Estimated by a model fitted to DFT

compound, symmetry, case, theory, remark, result
3C-SiC, F-43m, nearest-neighbor pair of a vacancy on the Si site and a K_Si substitution, estimated HSE06, -, binding energy associated with K_Si(-1) + v_Si(0) → K_Si–v_Si(-1) 2.57 eV
anatase TiO2, I41/amd, Sn on Ti's site next to a vacancy of Ti, ML-predicted HSE06, shallow levels aren't counted, transition level above valence band (+1/0) 0.86 eV
silicon, -, aluminum substituting for silicon beside silver at a silicon site, estimated HSE06, -, pair binding energy (Ag_Si(0) + Al_Si(-1) → Ag_Si–Al_Si(-1)) 0.75 eV
HfZrO4, Pc, "single Si atom replacing Zr with a single Se atom replacing O as its nearest neighbour, an ordered alloy", ML-HSE06, shallow levels aren't counted, ε(+8/+6) measured down from the conduction band edge 4.99 eV
"zircon, ZrSiO4", -, single C interstitial and one S atom in place of a host O atom side by side, surrogate HSE06, -, "binding energy, neutral complex from neutral partners 0.47 eV"
hexagonal La2O3, P-3m1, Si occupying one La site directly beside an extra Cr atom between lattice sites, ML-HSE06, -, defect-pair binding energy for Si_La(+1) + Cr_i(+1) → Si_La–Cr_i(+2) 0.75 eV
BN, F-43m, substitutional Zn on the B sublattice beside O substituting for N, ML-estimated HSE06, -, binding energy (positive if they attract) (O_N(+1) + Zn_B(0) → O_N–Zn_B(+1)) 1.11 eV
orthorhombic Si2N2O, -, complex of substitutional potassium on the silicon sublattice and an oxygen vacancy, surrogate HSE06, -, "energy lowering upon pairing, K_Si(0) + v_O(+2) → K_Si–v_O(+2) 3.85 eV"
monoclinic HfO2, -, Na at a site normally held by Hf adjacent to the La-on-Hf substitution, ML-estimated HSE06, -, equilibrium binding energy at the conduction band's bottom -0.39 eV
rhombohedral LaAlO3, -, complex of a K_i interstitial and a nitrogen interstitial, ML-predicted HSE06, -, fixed-charge binding energy (q = +1) 0.27 eV
zinc-blende ZnTe, -, one Fe atom in an interstitial position adjacent to one B atom in place of a host Zn atom, estimated HSE06, -, binding energy of the pair in charge state +1 0.26 eV
beta-Ga2O3, C2/m, Be-on-Ga substitution paired with an interstitial K atom at nearest-neighbour distance, surrogate HSE06, shallow levels aren't counted, +1/0 charge-state transition energy above the VBM 0.68 eV
Y2O3, Ia-3, "vacancy-mediated Nb_Y (V_Y partner) with charge -2, bixbyite", surrogate r2SCAN, -, hopping barrier for long-range diffusion 3.1 eV
ZnSe, F-43m, "W(Zn) diffusing via V(Zn) [-1], zinc-blende", ML-estimated r2SCAN, -, energy barrier for diffusion (excluding formation) 1.79 eV
2H-WSe2, P63/mmc, substitutional Mo on the W sublattice paired with Nb at a W site, ML-estimated HSE06, -, binding energy (positive if they attract) (Mo_W(0) + Nb_W(-1) → Mo_W–Nb_W(-1)) -0.17 eV
zinc-blende ZnS, F-43m, As substituting for S immediately neighbouring Si substituting for S, ML-HSE06, -, binding energy associated with As_S(0) + Si_S(0) → As_S–Si_S(0) 0.91 eV